Values estimated by a neural network for known or invented materials

In0.375Al0.25Ga0.375As0.375Sb0.625/Al0.375In0.625As, (001) orientation, at the in-plane lattice constant of In0.75Ga0.25As0.9375Sb0.0625
functional: ML-HSE06 + SOC
remark: this method failed a lab check
E_c(second layer) - E_c(first layer): -0.27 eV

rhombohedral P [R-3m], dilute Al dopant
functional: ML-r2SCAN+rVV10
solution energy relative to the elemental solute: 0.09 eV

hexagonal Na7Ta8N13 (sodium tantalum nitride) [P6/mmm]
functional: ML-r2SCAN
bulk modulus: 150 GPa

trigonal PdTi3S6 (palladium titanium sulfide) [P-31c], (0001) slab
functional: ML-r2SCAN
surface energy: 0.33 J/m2

cubic B2(CO3)3 [I213], H interstitial, in the growth regime where the defect forms most readily
functional: ML-r2SCAN with HSE06 band edges
remark: further charges may be stable
formation energy ΔE_f with the Fermi level at the center of the bandgap: 1.91 eV

rutile-structured MgF2(101)/CuPd(110) interface
functional: ML-r2SCAN+rVV10
remark: this method failed a lab check
reversible work per unit area to separate the interface into two free surfaces: 0.58 J/m2

orthorhombic Ta6Ni3Se5S10 [Cmcm], (100) slab
functional: ML-r2SCAN+rVV10
surface energy: 0.19 J/m2

rock salt-structured KBr(001)/Ir(001) interface
functional: ML-r2SCAN+rVV10 with HSE06 band edges
n-type Schottky barrier height: 2.58 eV